Estimated by a model fitted to DFT

* GaN, Fe substitutional on Ga paired with a Mn substitutional on Ga: ML-estimated HSE pairing energy for (Fe_Ga-Mn_Ga) (q = 0) formed from Fe_Ga (q = 0) + Mn_Ga (q = 0) (positive = bound) 0.22 eV
* zinc-blende GaSb [F-43m], Ti on Ga's site next to Zn on Ga's site: surrogate HSE pairing energy for (Ti_Ga-Zn_Ga) (q = 0) formed from Ti_Ga (q = +1) + Zn_Ga (q = -1) (positive = bound) 0.24 eV
* 4H-SiC, Bi substitutional on Si paired with an interstitial Ni atom: ML-estimated HSE pairing energy for EF = Ev + Eg/2 (positive = bound) 0.23 eV
* Si, interstitial Co atom paired with an interstitial Mn atom: ML-estimated HSE pairing energy for neutral defects (positive = bound) 0.75 eV
* Al2O3 [C2/m], Te migration by the vacancy mechanism, θ-phase, on O's site, paired with a vacancy of O, charge +2: estimated r²SCAN migration barrier 2.94 eV
* rhombohedral LaAlO3 [R-3c], Mo on Al's site next to interstitial H: ML-HSE pairing energy for (Mo_Al-H_i) (q = +4) formed from Mo_Al (q = +3) + H_i (q = +1) (positive = bound) -0.31 eV
* MgO, Fe substitutional on Mg paired with an interstitial vanadium atom: ML-predicted HSE (remark: shallow levels aren't counted) transition level ε(1+/2+) measured from the VBM 3.69 eV
* AlN, Y substitutional on Al paired with an interstitial Li atom: surrogate HSE pairing energy for neutral defects (positive = bound) 0.43 eV
* ZnTe, diffusion of Zn-site W via Zn vacancies, q=0: ML-estimated r²SCAN migration barrier 1.79 eV
* CuAu-I ordered InGaAs2 [No. 115], W substitutional on In paired with the In vacancy, ordered arrangement of the alloy atoms: surrogate HSE pairing energy for neutral defects (positive = bound) 1.74 eV
* GaP, Zr substitutional on Ga paired with an interstitial K atom: surrogate HSE (remark: shallow levels aren't counted) transition level ε(1+/2+) measured from the VBM 1.45 eV
* c-In2O3, C substitutional on O paired with an interstitial Na atom: estimated HSE (remark: shallow levels aren't counted) transition level ε(0/1+) measured from the VBM 2.55 eV
* HfZrO4 [No. 7], Ag substitutional on Zr paired with O on the Hf site, ordered arrangement of the alloy atoms: ML-predicted HSE pairing energy for (Ag_Zr-O_Hf) (q = -2) formed from Ag_Zr (q = -2) + O_Hf (q = 0) (positive = bound) 0.93 eV
* cubic CeO2, Se substitutional on O paired with a Zr substitutional on Ce: estimated HSE pairing energy for (Se_O-Zr_Ce) (q = +6) formed from Se_O (q = +6) + Zr_Ce (q = 0) (positive = bound) 0.96 eV
* cubic Sc2O3, Be substitutional on Sc paired with a Mg substitutional on Sc: ML-estimated HSE (remark: shallow levels aren't counted) transition level ε(0/1+) measured from the VBM 0.84 eV
* beta-Ga2O3 [No. 12], B substitutional on Ga paired with an interstitial C atom: ML-predicted HSE (remark: shallow levels aren't counted) transition level ε(1+/2+) measured from the VBM 2.61 eV
* baddeleyite (ZrO2), N substitutional on O paired with an interstitial Cl atom: ML-predicted HSE (remark: shallow levels aren't counted) transition level ε(2+/3+) measured down from the CBM 3.73 eV
* Ge, substitutional As impurity paired with an interstitial Fe atom: estimated HSE (remark: shallow levels aren't counted) transition level ε(1+/2+) measured from the VBM 0.15 eV
* Cu2O [No. 224], B substitutional on Cu paired with a Li substitutional on Cu: ML-HSE pairing energy for p-type limit, EF = Ev (positive = bound) 0.18 eV
* HfO2 [No. 29], Ca substitutional on Hf paired with a Ca substitutional on Hf: ML-estimated HSE (remark: shallow levels aren't counted) transition level ε(4-/2-) measured from the VBM 1.77 eV
* α-quartz SiO2 [No. 154], Te substitutional on O paired with an interstitial F atom: estimated HSE (remark: shallow levels aren't counted) transition level ε(1+/2+) measured down from the CBM 7.26 eV
* tetragonal SrTiO3, Cl substitutional on O paired with a Ni substitutional on Sr: ML-HSE pairing energy for (Cl_O-Ni_Sr) (q = +3) formed from Cl_O (q = +1) + Ni_Sr (q = +1) + h⁺ (positive = bound) 0.47 eV
* cubic BAs, Li substitutional on B paired with a Ta substitutional on B: ML-predicted HSE (remark: shallow levels aren't counted) transition level ε(0/1+) measured from the VBM 0.3 eV
* hexagonal La2O3, interstitial Au diffusion, q=+3: ML-predicted r²SCAN migration barrier 1.42 eV
* bixbyite Y2O3, F substitutional on O paired with an interstitial Ni atom: surrogate HSE pairing energy for (F_O-Ni_i) (q = -2) formed from F_O (q = -1) + Ni_i (q = -1) (positive = bound) 0.53 eV
* rutile TiO2 [No. 136], Ca substitutional on Ti paired with an interstitial Cu atom: ML-estimated HSE pairing energy for (Ca_Ti-Cu_i) (q = -1) formed from Ca_Ti (q = -2) + Cu_i (q = +1) (positive = bound) 0.22 eV
* quartz-type GeO2, Mg substitutional on Ge paired with a Sr substitutional on Ge: surrogate HSE pairing energy for Fermi level at the host's own trapped hole's level (positive = bound) -0.24 eV
* ZrSiO4 [No. 141], Ga substitutional on Si paired with a Sn substitutional on Si: ML-predicted HSE pairing energy for (Ga_Si-Sn_Si) (q = -1) formed from Ga_Si (q = -1) + Sn_Si (q = 0) (positive = bound) -0.02 eV
* InP, Mg substitutional on In paired with a Zr substitutional on In: ML-estimated HSE pairing energy for (Mg_In-Zr_In) (q = 0) formed from Mg_In (q = -1) + Zr_In (q = +1) (positive = bound) 0.28 eV
* β-Si3N4, Ge substitutional on Si paired with an interstitial Mn atom: ML-predicted HSE pairing energy for p-type limit, EF = Ev (positive = bound) -0.01 eV
* rutile SnO2 [P42/mnm], P on Sn's site next to interstitial N: ML-HSE pairing energy for n-type limit, EF = Ec (positive = bound) 1.46 eV
* 2H-MoS2, C substitutional on Mo paired with a Nb substitutional on Mo: surrogate HSE pairing energy for (C_Mo-Nb_Mo) (q = -2) formed from C_Mo (q = -1) + Nb_Mo (q = -1) (positive = bound) -0.28 eV